Neural-network predictions for known or invented materials (not first-principles results)

With ML-DFT-r2SCAN, we obtain for a tetragonal InVSc$_{2}$N(100) slab (P4/mmm) an O adsorption energy (r2SCAN) of -3.33 eV. Calculations on a triclinic FeMo$_{3}$Ag$_{4}$(02$\bar{3}$) slab (P$\bar{1}$) with an ML model of the study of adsorption in HSE06+D4 (starting from r²SCAN+rVV10's structures) yield a CO adsorption energy (HSE06+D4) of -1.69 eV.